Estimates for ideal, clean interfaces

a film of Ni$_3$Sn$_4$(100) on palladium ditelluride (0001) was studied in ML-r2SCAN+rVV10, where its interfacial work of separation equals 1.7 J/m^2.
a film of dimolybdenum nitride (101) on Ti$_3$AlN(110) was studied in ML-r2SCAN+rVV10, where its interfacial work of separation equals 5 J/m^2.
Within ML-r2SCAN+rVV10, a film of dimolybdenum boride (101) on scandium digermanide (010) is found to have an interfacial work of separation of 3.9 J/m^2.
Within ML-r2SCAN+rVV10, a film of LuRh$_2$(110) on Mo$_3$Te$_4$(01$\bar{1}$2) is found to have an interfacial work of separation of 1.9 J/m^2.
Within ML-r2SCAN+rVV10, a film of Sr$_2$Nb$_5$O$_9$(001) on scandium antimonide (100) is found to have an interfacial work of separation of 1.5 J/m^2.
a film of tantalum disulfide (0001) on Co$_2$FeSi(100) was studied in ML-r2SCAN+rVV10, where its interfacial work of separation equals 2 J/m^2.
I4/mcm W2B(211) on R3m NiS(11-20) was studied in ML-r2SCAN+rVV10, where its interfacial work of separation equals 3.3 J/m^2.
Within ML-r2SCAN+rVV10, a film of nickel disilicide (110) on TiGa$_3$(001) is found to have an interfacial work of separation of 2.9 J/m^2.
yttrium(0001)/potassium bromide (001) (rock salt structure) was studied in ML-r2SCAN+rVV10 (remark: this method failed a lab check: a work of adhesion's change between two substrates), where its interfacial work of separation equals 0.4 J/m^2.
Within ML-r2SCAN+rVV10, R-3m NaInSe2(01-12) on F-43m BN(110) is found to have an interfacial work of separation of 0.3 J/m^2.
Within ML-r2SCAN+rVV10, a film of magnesium diboride (10$\bar{1}$1) on Ta$_5$B$_6$(010) is found to have an interfacial work of separation of 4.2 J/m^2.
Within ML-r2SCAN+rVV10, a film of xenon(100) on lanthanum fluoride selenide (0001) is found to have an interfacial work of separation of 0.3 J/m^2.
a film of tungsten carbide (10$\bar{1}$0) on praseodymium oxychloride (001) was studied in ML-r2SCAN+rVV10 (remark: this method failed a lab check: work of separation), where its interfacial work of separation equals 0.4 J/m^2.
a film of trinickel silicide (110) on tin diselenide (0001) was studied in ML-r2SCAN+rVV10 (remark: this method failed a lab check: work of separation), where its interfacial work of separation equals 2.7 J/m^2.
Fd-3m SrPd2(100) on P63mc PbI2(0001) was studied in ML-r2SCAN+rVV10 (remark: this method failed a lab check: work of separation), where its interfacial work of separation equals 0.8 J/m^2.
Within ML-r2SCAN+rVV10, a film of PtGeSe(010) on lead sulfide (110) is found to have an interfacial work of separation of 0.5 J/m^2.
Within ML-r2SCAN+rVV10, a film of niobium phosphide (103) on BaB$_2$Se$_6$(001) (remark: this method failed a lab check: work of separation) is found to have an interfacial work of separation of 0.4 J/m^2.
Within ML-r2SCAN+rVV10, Pa-3 CuS2(110) on F-43m InP(100) (remark: this method failed a lab check: work of separation) is found to have an interfacial work of separation of 1.3 J/m^2.
Within ML-r2SCAN+rVV10, a film of Pt$_3$Si(10$\bar{1}$) on tungsten disulfide (0001) (remark: this method failed a lab check: work of separation) is found to have an interfacial work of separation of 0.6 J/m^2.
a film of hafnium diboride (0001) on silicon carbide (111)A [F$\bar{4}$3m] was studied in ML-r2SCAN+rVV10 (remark: this method failed a lab check: work of separation), where its interfacial work of separation equals 5.3 J/m^2.
Within ML-r2SCAN+rVV10, Fm-3m PtSn2(110) on P42/m PdS(101) (remark: this method failed a lab check: work of separation) is found to have an interfacial work of separation of 1.4 J/m^2.
Within ML-r2SCAN+rVV10, a film of magnesium titanate (01$\bar{1}$2) on silicon(110) is found to have an interfacial work of separation of 1.6 J/m^2.
a film of osmium(10$\bar{1}$1) on sodium phosphide (0001) was studied in ML-r2SCAN+rVV10 (remark: this method failed a lab check: work of separation), where its interfacial work of separation equals 1.9 J/m^2.
a film of Pd$_2$B(101) on barium molybdate (101) was studied in ML-r2SCAN+rVV10 (remark: this method failed a lab check: work of separation), where its interfacial work of separation equals 0.6 J/m^2.
Within ML-r2SCAN+rVV10, a film of strontium molybdate (001) on strontium titanate (100) is found to have an interfacial work of separation of 1.3 J/m^2.
a film of trinickel diselenide (01$\bar{1}$2) on dimolybdenum carbide (010) was studied in ML-r2SCAN+rVV10, where its interfacial work of separation equals 2.8 J/m^2.
a film of palladium(100) on CoPt(100) was studied in ML-r2SCAN+rVV10, where its interfacial work of separation equals 4.1 J/m^2.
a film of niobium phosphide (103) on Bi$_2$Te$_2$S(0001) was studied in ML-r2SCAN+rVV10 (remark: this method failed a lab check: work of separation), where its interfacial work of separation equals 0.5 J/m^2.
Within ML-r2SCAN+rVV10, a film of AlGaAs$_2$(112) [zincblende (110)] on thorium dioxide (110) is found to have an interfacial work of separation of 1.4 J/m^2.
Within ML-r2SCAN+rVV10, P6/mmm ScB2(10-11) on P-6m2 MoP(0001) is found to have an interfacial work of separation of 4.4 J/m^2.
a film of pentatungsten trisilicide (101) on Fe$_3$Al$_2$Si$_4$(010) was studied in ML-r2SCAN+rVV10, where its interfacial work of separation equals 3.8 J/m^2.
Within ML-r2SCAN+rVV10, a film of Nb$_3$Pt(110) on niobium iron antimonide (110) (remark: this method failed a lab check: work of separation) is found to have an interfacial work of separation of 3.7 J/m^2.